# Machine-learning estimates for real and hypothetical materials

We ran ML-HSE06 hybrid DFT on amorphous As85Al15 oxide (remark: a learned potential made the glass) and found that its predicted E_g including tail states is 4.51 eV. We ran ML-r²SCAN+rVV10 on Fr2Cs3K2Rb3Au10Se10 [Amm2] and found that its effective mass (holes) is 2.35 m₀. When PbBi2Te4 [C2/c] is calculated with ML-HSE06 hybrid DFT, the predicted band gap is 0.99 eV. We ran ML-HSE06 hybrid DFT on Cl on Se's site in Mg3TeSe2 [Cc] (remark: further charges may be stable) and found that its (+/0) level relative to the valence band maximum is 3.13 eV. We ran ML-r2SCAN meta-GGA on Y3Er3Al6C2 [Fd-3m] (remark: without LO-TO splitting) and found that its highest phonon wavenumber at q = 0 (without LO–TO splitting) is 504 cm⁻¹. When CaIr3Sn2 [C2/m] is calculated with ML-HSE06 hybrid DFT, the predicted band gap is 0.00 eV. When Pd23AuSb12Cs12 [R3] is calculated with ML-r2SCAN meta-GGA, the bulk modulus K is 26.8 GPa. When Cd2SBr2 [R-3m] (at 300 K) is calculated with ML-r²SCAN+rVV10, the phonon thermal conductivity of the isotopically pure crystal is 1.89 W m⁻¹ K⁻¹. We ran ML-r²SCAN with hybrid band edges on Nb0.5Hf0.5O1.37N0.59 on a 4H-SiC substrate (remark: a learned potential made the glass; this method failed a lab check) and found that its conduction band offset (Nb0.5Hf0.5O1.37N0.59 relative to 4H-SiC) is -0.67 eV. We ran ML-r²SCAN with HSE06's shift on amorphous Al-Si-B-O-N (cation ratio Al:Si:B = 53:36:11, N/(N+O) = 0.45) (remark: a learned potential made the glass; this method failed a lab check) and found that its predicted Tauc gap energy E_T is 5.02 eV. We ran ML-r²SCAN+U on Fe11Ti(PO4)8 [P4/mnc] and found that its bulk modulus K is 131 GPa. We ran ML-r2SCAN meta-GGA on ScZrCoCu [P321] and found that its predicted band gap is 0.00 eV. When Cu5FeRh6O13 [P-6m2] is calculated with ML-r²SCAN+U, the effective mass (holes) is 5.5 m₀. When KGaW2O8 [P-1] is calculated with ML-r2SCAN meta-GGA (remark: without LO-TO splitting), the highest phonon wavenumber at q = 0 (without LO–TO splitting) is 999 cm⁻¹. We ran ML-r²SCAN with HSE06 band edges on NiSi2/AlGaN2(0001) (remark: this method failed a lab check) and found that its Schottky barrier height for electrons is 1.35 eV. When the neutral Vac_Pd defect in AgPd2Te6 [R-3] (Pd-rich) is calculated with ML-r2SCAN meta-GGA, the formation energy E_f is 1.61 eV.